Estimated by a model fitted to DFT

[ML-estimated r2SCAN+rVV10] I-42m Cu2ZnGeSe4(001) on Fm-3m NaCl(100): work of separation = 0.4 J/m²
[ML-estimated r2SCAN+rVV10] rhombohedral ZnPtF₆(011̄2) with a cubic AuZn(110) overlayer (remark: this method failed a lab check: work of separation): work of separation = 0.9 J/m²
[ML-estimated r2SCAN+rVV10] cubic HoTl(110) with a cubic Sr₃SnO(100) overlayer: work of separation = 1.4 J/m²
[ML-estimated r2SCAN+rVV10] hexagonal Zr(0001) with a rhombohedral Ti₂O₃(0001) overlayer: work of separation = 2.2 J/m²